## Cr4ZrN5 (I4/m)
ML-PBEsol results
shear modulus: 160 GPa